Estimates, from a fitted model

For each compound: ML-estimated thermal conductivity [W/(m K)]; ML-estimated bulk modulus B [GPa]
KSm3S5 | 1.44 51
PrPSO3 | 2.72 80
MnSiAg2Se4 | 0.422 52
Ta3Ni28O6 | 17.8 210
Cs2La3AgCI8 | 0.387 17
Cs6MoGe2O10 | 0.80 33
ErH3S3 | 1.74 38
Eu2SeO6 | 4.83 110
P0.96As0.04 | 11.6 24
Si2.7Ge0.3N3.71O0.22 [Fd-3m, #227] | 19.1 240
Mn3Co2Se4 | 1.97 56
CaBiPbS3F | 0.92 47
B2Al2NiF2O6 | 5.5 150
SnS0.2Se0.8 | 1.12 35
Zr0.9Ti0.1CoSb | 11.9 130
Te0.9S0.1 | 1.25 20
KCuBr3 | 0.72 15
Mn6Na5Cl17 | 1.17 23
Tb6MgO10 | 2.79 150
MnS0.8Se0.2 | 2.64 58
Nd(FeS2)3 | 2.76 59
NbCu3Se0.03S3.97 [P-43m, #215] | 3.95 44
EuNi2 | 13.3 100
NaGa2AgSe4 | 0.87 41
Ba0.6Mn0.4Te | 1.03 32
AgSe | 2.35 41
GeInAs3 | 2.15 51
Re0.7Ir0.3O2 | 13.8 290
CdInS | 0.96 35
NaAl5Se8 [Fd-3m, #227] | 1.76 41
ZrGeNi | 6.7 160
AgTbSe2 | 0.89 56